Machine-learning estimates, not calculations

surrogate hybrid DFT (HSE06) run on ferroelectric orthorhombic HfO₂, As_Hf–Niᵢ (remark: shallow levels aren't counted) finished: transition level above valence band (+2/+1) = 2.74 eV